Surrogate-model predictions

4H-SiC, single Co interstitial directly beside the N_C substitutional defect
functional: estimated HSE06
binding energy of the pair in charge state +1: 0.23 eV

monoclinic HfO2, B on Hf's site next to Nb on Hf's site
functional: ML-HSE06
defect-pair binding energy for B_Hf(-1) + Nb_Hf(+1) → B_Hf–Nb_Hf(0): 0.6 eV

α-Al2O3, complex of C substituting for O and a K atom at an interstitial site
functional: ML-predicted HSE06
fixed-charge binding energy for C_O(+4) + K_i(+1) → C_O–K_i(+5): -0.88 eV

HfZrO4 (Pc), single I atom replacing O paired with a single Zn atom replacing Hf at nearest-neighbour distance, an ordered alloy
functional: estimated HSE06
binding energy (positive if they attract) (I_O(+5) + Zn_Hf(+1) → I_O–Zn_Hf(+6)): 3.17 eV